None of the values below was calculated or measured; each is a machine-learned estimate of what the named method would yield. Some random noise has been added.

The predicted segregation energy per dopant atom for the K/Si(001) interface with a single Ga atom replacing Si (remark: an idealized interface), using ML-estimated r2SCAN, is -1.02 eV.
Turning to an interstitial Ni atom at the Si(110) face beneath a layer of GdSi (remark: an idealized interface), the ML-estimated r2SCAN interfacial dopant segregation energy amounts to -1.8 eV.
With exchange and correlation described by ML-estimated r2SCAN, the segregation energy (negative when the best interface site is more stable than a site inside the semiconductor) for Zr on Si(111) with an extra Ti atom between lattice sites at the interface (remark: an idealized interface) is -3.1 eV.
The short answer is that the ML-estimated r2SCAN work of separation for the Sn(100)/B-ended ScB2(0001) (aluminium diboride structure) stack with 9.0 atoms of H per square nanometre between the layers (remark: not checked against measurements) is 0.6 J/m².
Estimated binding energy for Br occupying one C site and Ni at an interstitial site in adjacent positions in the 3C-SiC lattice (remark: all defects neutral) (ML-estimated HSE06): 0.64 eV.
